SnBeCu$_{2}$S$_{4}$ (I$\bar{4}$2m), Al-for-Sn substitution by ML-r2SCAN with HSE06 band edges (remark: further charges may be stable) → trap depth E$_{c}$ − E$_{t}$ (0/-) 1.05 eV